Rough figures, taken from calculations and perturbed at random.

For the electron barrier of the Be(0001)/YF3(010) interface, approximate r2SCAN+rVV10 with HSE06 band edges yields 3.7 eV.
What does approximate HSE06 give for the energy relative to the main interface site (in place of Ge, in the second atomic layer of Ge) of the Si0.5Ge0.5/Ge(001) heterojunction with an interfacial Ge or Si atom replaced by Ga (1.55×10¹⁴ per cm²) (remark: the alloy is an ordered stand-in)? 0.04 eV.
Property: upper bound on the migration barrier (in all three dimensions); system: interstitial arsenic diffusion in ordered ferroelectric Hf0.5Zr0.5O2 (Pc, net charge +5); approximate r2SCAN value: about 3.9 eV.
For the unrelaxed work of separation of crystalline TaW deposited on a-ZrO2, with 4.5 O/nm² at the interface (remark: a learned potential made the glass), approximate r2SCAN yields 3.5 J/m².
With exchange and correlation described by approximate r2SCAN+rVV10, the work of separation for the Ia-3 La2O3(110)/F-43m InSb(110) interface is about 0.1 J/m².
The short answer is that the approximate HSE06 binding energy (positive if they attract) (between neutral defects) for Ge on Si's site next to P on Si's site in 4H-SiC (P63mc) is 0.24 eV.
With approximate r2SCAN+rVV10, the unrelaxed work of separation for the Cd(0001)/GeS monolayer contact is 1.04 J/m².
The approximate HSE06 data give the transition level above valence band (+1/0) for a rhenium-on-tungsten substitution complexed with a chlorine-on-sulfur substitution in tungstenite (WS2) (P6_3/mmc) as about 0.9 eV.
Estimated upper bound on the migration barrier (in all three dimensions) for diffusion of hafnium-site tin via hafnium vacancies in polar orthorhombic HfO2 (Pca2_1, net charge -4) (remark: The r2SCAN search in the smaller supercell gave a path whose top lies 0.5 eV above this path's highest saddle in that same cell; The r2SCAN search in 96 sites also met a path whose top is at only about 2.2 eV) (approximate r2SCAN): 3.90 eV.
Within approximate PBE0, the binding energy (positive if they attract) (Y_Ge(0) + Y_Ge(0) → Y_Ge–Y_Ge(0)) for Y on Ge's site next to Y on Ge's site in α-quartz GeO2 (P3121) (remark: Y_Ge can rearrange into a lower defect) comes to about 2.70 eV.
